Task: estimate the ML model of the study of adsorption in HSE06+D4 (starting from r2SCAN+rVV10's structures) result for the (0001) surface of SrCaHf7O16 in R3.
Answer: E_ads of CO (HSE06+D4) -0.5 eV

Q: What does ML-r2SCAN give for SrNiAl in P63/mmc?
A: The estimated energy band gap is 0.0 eV.

Q: What does ML-r2SCAN give for Ba15LaAg3Te3S15 in Cmc21?
A: The estimated energy band gap is 1.8 eV.

Q: What does ML-r2SCAN give for non-crystalline C-Nb-H (21 at.% Nb and 15 at.% H, balance C) (remark: a learned potential made the glass)?
A: The per-atom formation energy is 0.0 eV atom⁻¹.